Machine-learning estimates, not calculations

* Nb3Ge (100) covered by Ir (100): surrogate r2SCAN+rVV10 work of interfacial separation 5.25 J/m^2
* Bi2S3 (100) covered by ScGe2 (010): surrogate r2SCAN+rVV10 (remark: this method failed a lab check: work of separation) work of interfacial separation 1.49 J/m^2
* V2MoO8 (010) covered by CrSb (0001): surrogate r2SCAN+rVV10 (remark: this method failed a lab check: work of separation) work of interfacial separation 3.3 J/m^2
* Pm-3m NiAl(110) on Im-3m Mo(100): surrogate r2SCAN+rVV10 work of interfacial separation 3.89 J/m^2
* WP2 (010) covered by WB2 (0001): surrogate r2SCAN+rVV10 work of interfacial separation 3.74 J/m^2
* ScB12 (111) covered by Ti6O (10-10): surrogate r2SCAN+rVV10 work of interfacial separation 7.23 J/m^2
* PbS (100) covered by SrBi2O4 (100): surrogate r2SCAN+rVV10 work of interfacial separation 0.33 J/m^2
* Pm-3m NiAl(110) on Pm-3m LaSn3(110): surrogate r2SCAN+rVV10 work of interfacial separation 1.7 J/m^2
* AuBr (001) covered by ZnAl2Te4 (100): surrogate r2SCAN+rVV10 work of interfacial separation 0.21 J/m^2
* I41md NbAs(101) on Pnma Co2Si(100): surrogate r2SCAN+rVV10 work of interfacial separation 4.04 J/m^2
* SnO (001) covered by CaF2 (111): surrogate r2SCAN+rVV10 work of interfacial separation 0.2 J/m^2
* BaTe2 (112) covered by Pt2Si (112): surrogate r2SCAN+rVV10 (remark: this method failed a lab check: work of separation) work of interfacial separation 1.3 J/m^2
* TmTl (111) covered by Mg (10-10): surrogate r2SCAN+rVV10 work of interfacial separation 1.6 J/m^2
* Cs2PbCl6 (111) covered by SrCl2 (111): surrogate r2SCAN+rVV10 work of interfacial separation 0.18 J/m^2
* SrAgP (10-10) covered by CoAl (110): surrogate r2SCAN+rVV10 (remark: this method failed a lab check: work of separation) work of interfacial separation 1.25 J/m^2
* ZnAl2Se4 (100) covered by Pd4S (110): surrogate r2SCAN+rVV10 (remark: this method failed a lab check: work of separation) work of interfacial separation 1.25 J/m^2